Estimates for ideal, clean interfaces

We ran ML-r²SCAN+rVV10 on InGaSb2(001) (P-4m2) [zincblende (100)] with a RbF(100) (Fm-3m) overlayer and found that its work of separation is 0.4 J/m². We ran ML-r²SCAN+rVV10 on CaCd2Sb2(10-11) (P-3m1) with a GeS(100) (Pnma) overlayer and found that its work of separation is 0.5 J/m². We ran ML-r²SCAN+rVV10 on Ba2PCl(0001) (R-3m) with an Ir(111) (Fm-3m) overlayer (remark: this method failed a lab check: work of separation) and found that its work of separation is 0.9 J/m². We ran ML-r²SCAN+rVV10 on TlF(100) (Pbcm) with a ThP(100) (Fm-3m) overlayer (remark: this method failed a lab check: work of separation) and found that its work of separation is 0.5 J/m². We ran ML-r²SCAN+rVV10 on RuO2(101) (P42/mnm) with an Au(110) (Fm-3m) overlayer and found that its work of separation is 1.1 J/m². We ran ML-r²SCAN+rVV10 on HfPdSn(110) (F-43m) with an Al(110) (Fm-3m) overlayer (remark: this method failed a lab check: work of separation) and found that its work of separation is 2.2 J/m². We ran ML-r²SCAN+rVV10 on MoO3(100) (Pnma) with a NbP(001) (I41md) overlayer (remark: this method failed a lab check: work of separation) and found that its work of separation is 2.5 J/m². We ran ML-r²SCAN+rVV10 on PbS(100) (Fm-3m) with a ScAl3(111) (Pm-3m) overlayer (remark: this method failed a lab check: work of separation) and found that its work of separation is 1.2 J/m². We ran ML-r²SCAN+rVV10 on PtSn(10-11) (P63/mmc) with an AuSn4(010) (Ccce) overlayer and found that its work of separation is 2 J/m². When ZrSi2(010) (Cmcm) with a FeRh(100) (Pm-3m) overlayer is calculated with ML-r²SCAN+rVV10, the work of separation is 4.3 J/m². We ran ML-r²SCAN+rVV10 on Fd-3m LiGa(100) on Pm-3m TiRu(100) and found that its work of separation is 4.1 J/m². When Mo3Al2C(100) (P4132) with a RhTe(10-10) (P63/mmc) overlayer is calculated with ML-r²SCAN+rVV10, the work of separation is 2.2 J/m². When W(110) on PdCoO2(01−11) (delafossite structure) is calculated with ML-r²SCAN+rVV10 (remark: this method has passed no lab check, and failed one on pairs that react), the work of separation is 3.7 J/m². We ran ML-r²SCAN+rVV10 on Cu3Au(111) (Pm-3m) with a Pt2B(0001) (P63/mmc) overlayer and found that its work of separation is 3.7 J/m². When Mg2SiO4(100) (Pnma) with a MgF2(100) (P42/mnm) overlayer is calculated with ML-r²SCAN+rVV10, the work of separation is 1.5 J/m². When BaTiO3(110) (P4mm) with a KMgH3(110) (Pm-3m) overlayer is calculated with ML-r²SCAN+rVV10, the work of separation is 2.1 J/m².